Machine-learning estimates, not calculations

ML-r2SCAN predicts that substitutional Nb on the Si sublattice diffusing with a Si vacancy with charge 0 in 4H-SiC has a long-range migration barrier of 5.13 eV.
ML-estimated HSE06 gives the Be_Al-Si_Al complex in α-Al2O3 (remark: shallow levels aren't counted) a +1/0 ionization level above the VBM of 0.78 eV.
surrogate HSE06 gives a tin atom occupying a hafnium site beside an As_O substitution in monoclinic HfO2 (space group P21/c) a binding energy of the neutral pair of 0.63 eV.
surrogate HSE06 predicts that vacancy-mediated As_O (V_O partner) [+1] in ZrO2 (space group P42/nmc) (tetragonal) has a migration energy of 2.1 eV.